LiYF4(101)–Rh(001) interface; ML-r2SCAN+rVV10 (remark: this method failed a lab check); Wad (capped at 2γ_metal): 0.61 J m-2